Estimates, from a fitted model

ML-estimated Debye characteristic temperature [K]
AlCo2.55Nb0.45: 440
Cr0.87Ru0.13: 540
NaZn3Ru4O12: 500
Al3P: 480
Ba0.89Ir3.75Ge0.25P12: 410
CrTeBr: 190
Cu2HgMn: 220
YAsPt: 260
Nb5S4: 380
Mo5SnP: 360
Mo1.98Re3.02Si3: 340